Approximate values from a learned model for possibly hypothetical materials (not simulated directly).

According to ML-HSE06, MgAl2Te4 (#38) has a predicted band gap E_g of 1.43 eV.